# A fitted model's guesses for real and hypothetical materials

When a neutral N vacancy in Sc6Hf2N [Fm-3m] (N-rich) is calculated with ML-r²SCAN, the formation enthalpy is 4.30 eV.
When the (0001) facet of rhombohedral CrBr3 (from the bulk band edges) is calculated with ML-r2SCAN+U+rVV10, the ionization potential (IP) is 7.04 eV.
We ran ML-r2SCAN+rVV10 with HSE06 band edges on the rhodium(100)–platinum ditelluride monolayer interface (remark: this method failed a lab check) and found that its ΦBn is 1.02 eV.
We ran ML-r2SCAN+rVV10 on Cs4Si2GeTe9 [R3m] and found that its conduction-band effective mass is 0.92 m₀.
When crystalline NbZr on amorphous Al2O3 with 2 O/nm² between them is calculated with ML-r²SCAN (remark: a learned potential made the glass; this method failed a lab check), the effective work function (EWF) is 3.71 eV.
When amorphous Ti0.78Al0.22O1.89 is calculated with ML-r2SCAN+rVV10 (remark: a learned potential made the glass), the formation energy is -3.28 eV atom⁻¹.
We ran ML-r²SCAN on Ca5HfAl2Cl4O8 [P-3m1, trigonal] and found that its conduction-band effective mass is 0.64 m₀.
We ran ML-r²SCAN on the (12-3) facet of MnRu3Os [P21/c, monoclinic] and found that its workfunction is 4.83 eV.
When Zn(0001) on Sr2TiO4(001) (K2NiF4 structure) is calculated with ML-r2SCAN+rVV10 with HSE06 band edges, the ΦBn is 0.60 eV.
When the (112) surface of Li2YTa2O7 [I4/mmm] is calculated with ML-r2SCAN+rVV10, the workfunction is 2.57 eV.
We ran ML-r2SCAN+rVV10 on tantalum carbide (100) (Fm-3m) on top of potassium nitrate (11-20) (R3m) (remark: this method failed a lab check) and found that its work of separation per unit area is 0.81 J m⁻².
We ran ML-r2SCAN+U on NiGa3F12 [Cmmm, orthorhombic] and found that its K0 is 88 GPa.
We ran ML-r²SCAN on K2HfF6 [Fm-3m, cubic] and found that its formation energy is -3.65 eV atom⁻¹.
When Pd30Ge4Sn [Pmmm] is calculated with ML-r²SCAN, the formation energy is -0.24 eV atom⁻¹.
When the tin(101)–bismuth oxybromide monolayer interface is calculated with ML-r2SCAN+rVV10, the ideal work of separation (unrelaxed) is 0.26 J m⁻².
When MgCoSnF6 [P312] is calculated with ML-r2SCAN+U, the conduction-band effective mass is 21.4 m₀.